Machine-learning estimates:

When ThZr2F12 (C2/m) is calculated with ML-DFT-r2SCAN, the Young's modulus is 128 GPa.
We ran ML-r2SCAN+rVV10 on Fm-3m Pt(111) on Pnma LaYO3(110) and found that its interface dipole is 2.86 eV.
When monoclinic As₂S₃ (C2/m, No. 12) is calculated with ML-r2SCAN+rVV10, the vibrational free energy (50 K) is 35.4 meV/atom.
We ran ML-DFT-r2SCAN on orthorhombic Ac₂Y₃TeSeF₁₁ (Pnna, No. 52) and found that its electron mass (along c) is 1.65 m_e.